Predictions of a model fitted to DFT for materials that may not exist (not calculations)

1. HgZn7Te8 (Pca21), Li on Zn's site, in the growth that favours it most: ML-r2SCAN+rVV10 with HSE06 band edges (remark: further charges may be stable) midgap formation energy -0.17 eV
2. ZnO (F-43m), Li on Zn's site: an ML model of the study of a defect (r2SCAN, against HSE06's band edges, with one trapped carrier's self-interaction removed) (remark: further charges may be stable) ΔHf of the defect at EF = E_VBM + Eg/2 in its most favorable growth limit 0.83 eV
3. alpha-LiAlSi2O6, F_i defect, at the chemical potential limit most favorable to the defect: ML-r2SCAN with HSE06 band edges (remark: further charges may be stable) midgap formation energy 2.00 eV
4. tetragonal Cd2SnSiSb4 (I-4, tetragonal), C_Sb defect, at the chemical potential limit most favorable to the defect: ML-r2SCAN+rVV10 with HSE06 band edges (remark: further charges may be stable) midgap formation energy 2.98 eV